Machine-learning estimates, not calculations

{"compound": "Fm-3m Al(100) with a Fd-3m LaNi2(100) overlayer", "method": "surrogate r²SCAN+rVV10", "work per unit area to separate the interface into two free surfaces [J m⁻²]": 3.12}
{"compound": "Pm-3m ScPt3(100) with a P-6m2 LiPd(10-10) overlayer", "method": "surrogate r²SCAN+rVV10", "work per unit area to separate the interface into two free surfaces [J m⁻²]": 3.42}
{"compound": "Pb(001) on Cu2O(111) (cuprite structure)", "method": "surrogate r²SCAN+rVV10", "remark": "this method failed a lab check: a work of adhesion's change between two substrates", "reversible work per unit area to separate the interface into two free surfaces [J m⁻²]": 1.11}
{"compound": "Cmcm YGe(010) on Pm-3m LaZn(110)", "method": "surrogate r²SCAN+rVV10", "work per unit area to separate the interface into two free surfaces [J m⁻²]": 1.9}
{"compound": "Cmcm YGe(111) on P4/nmm SnO(001)", "method": "surrogate r²SCAN+rVV10", "remark": "this method failed a lab check: work of separation", "work per unit area to separate the interface into two free surfaces [J m⁻²]": 0.61}
{"compound": "F-43m BeS(110) with a P63/mmc Na3P(0001) overlayer", "method": "surrogate r²SCAN+rVV10", "work per unit area to separate the interface into two free surfaces [J m⁻²]": 0.32}
{"compound": "Fm-3m YP(100) with a Fm-3m Pd(110) overlayer", "method": "surrogate r²SCAN+rVV10", "work per unit area to separate the interface into two free surfaces [J m⁻²]": 3.12}
{"compound": "I-42d AgInS2(110) with an I4/m Ti5Se4(110) overlayer", "method": "surrogate r²SCAN+rVV10", "remark": "this method failed a lab check: work of separation", "work per unit area to separate the interface into two free surfaces [J m⁻²]": 0.98}
{"compound": "Ce(001) on a MoN(10−11) substrate", "method": "surrogate r²SCAN+rVV10", "remark": "this method has passed no lab check, and failed one on pairs that react", "reversible work per unit area to separate the interface into two free surfaces [J m⁻²]": 3.59}
{"compound": "P63/mmc Ta2AlC(0001) with a Fm-3m DyH2(111) overlayer", "method": "surrogate r²SCAN+rVV10", "work per unit area to separate the interface into two free surfaces [J m⁻²]": 2.66}
{"compound": "P42/nmc ZrO2(101) with a P4/nmm CuMnAs(100) overlayer", "method": "surrogate r²SCAN+rVV10", "remark": "this method failed a lab check: work of separation", "work per unit area to separate the interface into two free surfaces [J m⁻²]": 1.57}
{"compound": "P41212 TeO2(101) with a P63/mmc Os(10-10) overlayer", "method": "surrogate r²SCAN+rVV10", "remark": "this method failed a lab check: work of separation", "work per unit area to separate the interface into two free surfaces [J m⁻²]": 1.51}
{"compound": "P-3m1 Ta2C(10-10) on Pna21 MgSiN2(100)", "method": "surrogate r²SCAN+rVV10", "remark": "this method failed a lab check: work of separation", "work per unit area to separate the interface into two free surfaces [J m⁻²]": 4.03}
{"compound": "Fdd2 Ba3P4(100) with a Fm-3m LaSe(100) overlayer", "method": "surrogate r²SCAN+rVV10", "remark": "this method failed a lab check: work of separation", "work per unit area to separate the interface into two free surfaces [J m⁻²]": 0.84}
{"compound": "P63mc GaN(10-10) with a Fm-3m ScB12(100) overlayer", "method": "surrogate r²SCAN+rVV10", "remark": "this method failed a lab check: work of separation", "work per unit area to separate the interface into two free surfaces [J m⁻²]": 2.86}
{"compound": "P4/mmm TaRu(111) on P4/mmm CoPt(100)", "method": "surrogate r²SCAN+rVV10", "work per unit area to separate the interface into two free surfaces [J m⁻²]": 5.7}
{"compound": "Fm-3m MgO(100) with a Cmcm YGe3(001) overlayer", "method": "surrogate r²SCAN+rVV10", "remark": "this method failed a lab check: work of separation", "work per unit area to separate the interface into two free surfaces [J m⁻²]": 0.72}
{"compound": "P-1 Te3SeO8(001) with a P42/mnm ZnF2(100) overlayer", "method": "surrogate r²SCAN+rVV10", "work per unit area to separate the interface into two free surfaces [J m⁻²]": 0.41}
{"compound": "R-3m CdCN2(01-12) with a Fm-3m Ir2P(111) overlayer", "method": "surrogate r²SCAN+rVV10", "remark": "this method failed a lab check: work of separation", "work per unit area to separate the interface into two free surfaces [J m⁻²]": 1.11}
{"compound": "Pnma CuSbS2(001) with a Fm-3m Cu(110) overlayer", "method": "surrogate r²SCAN+rVV10", "remark": "this method failed a lab check: work of separation", "work per unit area to separate the interface into two free surfaces [J m⁻²]": 1.4}
{"compound": "P63/mmc Tc(0001) on P4/mmm BaNb7O9(001)", "method": "surrogate r²SCAN+rVV10", "work per unit area to separate the interface into two free surfaces [J m⁻²]": 1.85}
{"compound": "P4/mmm TiAl(101) on Pnma LaGaO3(110)", "method": "surrogate r²SCAN+rVV10", "remark": "this method failed a lab check: work of separation", "work per unit area to separate the interface into two free surfaces [J m⁻²]": 2.04}
{"compound": "Fm-3m Mg2Sn(110) with a P-6m2 WN(0001) overlayer", "method": "surrogate r²SCAN+rVV10", "remark": "this method failed a lab check: work of separation", "work per unit area to separate the interface into two free surfaces [J m⁻²]": 2.89}
{"compound": "I4/mmm In(110) on I41/amd LuVO4(110)", "method": "surrogate r²SCAN+rVV10", "remark": "this method failed a lab check: work of separation", "work per unit area to separate the interface into two free surfaces [J m⁻²]": 0.43}
{"compound": "I41/amd Sn(100) on Pm-3m SrTl(100)", "method": "surrogate r²SCAN+rVV10", "work per unit area to separate the interface into two free surfaces [J m⁻²]": 1.52}
{"compound": "Cmcm ZrSi2(010) with a P63/mmc Ti3AlC2(0001) overlayer", "method": "surrogate r²SCAN+rVV10", "work per unit area to separate the interface into two free surfaces [J m⁻²]": 5.26}
{"compound": "P63/mmc MnTe(10-10) with a Fm-3m Pd(100) overlayer", "method": "surrogate r²SCAN+rVV10", "remark": "this method failed a lab check: work of separation", "work per unit area to separate the interface into two free surfaces [J m⁻²]": 2.07}
{"compound": "Au(001) on NbC(110) (rock salt structure)", "method": "surrogate r²SCAN+rVV10", "remark": "this method has passed no lab check, and failed one on pairs that react", "reversible work per unit area to separate the interface into two free surfaces [J m⁻²]": 2.86}
{"compound": "I4/mcm Ta2B(001) on I4/mmm In(101)", "method": "surrogate r²SCAN+rVV10", "work per unit area to separate the interface into two free surfaces [J m⁻²]": 2.62}
{"compound": "Pbcn V2C(010) with a Pnma Ni3B(001) overlayer", "method": "surrogate r²SCAN+rVV10", "work per unit area to separate the interface into two free surfaces [J m⁻²]": 5.66}
{"compound": "P4/nmm Bi2OS2(001) with a Fm-3m NiSi2(111) overlayer", "method": "surrogate r²SCAN+rVV10", "remark": "this method failed a lab check: work of separation", "work per unit area to separate the interface into two free surfaces [J m⁻²]": 0.52}
{"compound": "I41/amd Sn(110) with a P-3m1 NiTe2(0001) overlayer", "method": "surrogate r²SCAN+rVV10", "work per unit area to separate the interface into two free surfaces [J m⁻²]": 0.72}